Estimates, from a fitted model

Columns: ML-estimated direct bandgap [electron volts]; ML-estimated Debye θ [K]; ML-estimated static dielectric constant; ML-estimated bulk modulus [gigapascals]
Pb₀.₃Sr₀.₇HoCuSe₃: 2.03 220 16.9 53
N₁₁H₈S₃ (P-1): 4.59 250 4.29 10.5
Cs₂AgBiBr₃.₂I₂.₈: 2.25 130 12.5 21.2
SrCeAgSe₃ (strontium cerium silver selenide): 1.73 210 14.2 47.8
Ba3Ga2Fe2GeO11: 3.40 380 12.5 97
Ga₀.₇₅In₀.₂₅P (gallium indium phosphide): 2.37 400 11.5 82
ZnSi₃As₃: 1.64 370 13.5 63
Pb₀.₃Sr₀.₇O (lead strontium oxide): 2.99 310 36.4 80
GaSbS: 2.02 240 13.2 33.7
Ba₂SbNbO₆: 2.97 320 65 92
CaPtP₃ (calcium platinum phosphide): 1.21 350 16.8 108
BKSe₂: 2.84 160 7.0 15.3
Ca₂PCl (R-3m): 3.01 360 11.4 40.3
Li2Si4O9: 7.65 670 6.1 86
GeHfS₄: 2.54 260 13.1 43.8
Mo₀.₆₉W₀.₃₁S₀.₅Se₁.₅: 1.41 260 13.2 50
SmIn3N4: 1.88 390 18.5 145
Sn₀.₃₂Ca₀.₆₈Se (tin calcium selenide): 2.06 260 25.0 47.8
NaTbN₄O₁₂: 5.23 280 5.7 30.4
Fe0.2Al0.8BiBr6: 2.27 120 6.8 11.1
SnBrN: 2.89 220 11.5 35.4
KSe: 2.24 190 6.5 18.3
Rb₂CaS₂ (rubidium calcium sulfide): 4.20 220 8.5 26.9
InS₆Sr₃Y (R-3c): 3.38 280 14.3 55